crystal, method, remark, interface separation energy [J m-2]
Pbcn Mo2C(010) on Immm V3B4(110), ML-r²SCAN+rVV10, this method failed a lab check, 4.84
bcc Cr(110) grown on zinc-blende ZnTe(110), ML-r²SCAN+rVV10, this method failed a lab check, 1.91
C40 NbGe₂(101̄0) grown on cubic TiNiSn(110), ML-r²SCAN+rVV10, this method failed a lab check, 2.97
cubic La(110) grown on cubic ZnS(110), ML-r²SCAN+rVV10, this method failed a lab check, 2.04
hexagonal Nb₂AlC(0001) grown on cubic BaNbO₃(110), ML-r²SCAN+rVV10, this method failed a lab check, 2.53
cubic MgS(100) grown on trigonal La₂O₃(0001), ML-r²SCAN+rVV10, this method failed a lab check, 0.92
γ′-Cu₃Al(001) grown on chalcopyrite CaGeN₂(110), ML-r²SCAN+rVV10, this method failed a lab check, 1.86
Fm-3m Co2FeSi(110) on P6/mmm YSi2(11-20), ML-r²SCAN+rVV10, this method failed a lab check, 2.84